Surrogate-model predictions

formula & theory & remark & result \\
\hline
TaSb₂(201̄)/HoAs(100) junction & ML-estimated r2SCAN+rVV10 & - & work of separation per unit area 0.82 J/m^2 \\
TiAl(101) on N-ended Ta2N(−12−11) (ε-Fe2N structure) & ML-estimated r2SCAN+rVV10 & this method has passed no lab check, and failed one on pairs that react & interface separation energy 3.89 J/m^2 \\
NdCd(100)/SnO(001) junction & ML-estimated r2SCAN+rVV10 & this method failed a lab check: work of separation & work of separation per unit area 1.66 J/m^2 \\
Fm-3m AcH2(111) on R-3m YOF(0001) & ML-estimated r2SCAN+rVV10 & this method failed a lab check: work of separation & work of separation per unit area 0.66 J/m^2 \\
Fm-3m Pb(110) on P-3m1 SrMg2N2(0001) & ML-estimated r2SCAN+rVV10 & this method failed a lab check: work of separation & work of separation per unit area 0.7 J/m^2 \\
P63/mmc PtSn(10-10) on C2/m Ni3Sn4(20-1) & ML-estimated r2SCAN+rVV10 & - & work of separation per unit area 1.72 J/m^2 \\
Cu(100)/Ta₆S(001) junction & ML-estimated r2SCAN+rVV10 & - & work of separation per unit area 4.48 J/m^2 \\
Bi₃Se₄(0001)/La₂BiO₂(101) junction & ML-estimated r2SCAN+rVV10 & - & work of separation per unit area 1.36 J/m^2 \\
NiS(022̄1)/SrGeTeO₆(112̄2) junction & ML-estimated r2SCAN+rVV10 & this method failed a lab check: work of separation & work of separation per unit area 0.68 J/m^2 \\
Fm-3m Co2MnSi(111) on Ccce AuSn4(001) & ML-estimated r2SCAN+rVV10 & - & work of separation per unit area 3.04 J/m^2 \\
MgSb₂O₆(001)/ScAuSn(100) junction & ML-estimated r2SCAN+rVV10 & - & work of separation per unit area 3.6 J/m^2 \\
P4/mmm TiAl(101) on P21/m PbTi3O7(001) & ML-estimated r2SCAN+rVV10 & this method failed a lab check: work of separation & work of separation per unit area 2.12 J/m^2 \\